# A fitted model's guesses for materials that may not exist (not calculations)

ML-r2SCAN+rVV10 predicts that amorphous Zr70P19B11 oxide (remark: a learned potential made the glass) has a ρ of 4.54 g/cc.
ML-r2SCAN+rVV10 predicts that ZnSeS glass (atomic ratio Zn:Se:S = 31:14:55) (remark: a learned potential made the glass) has a ρ of 3.34 g/cc.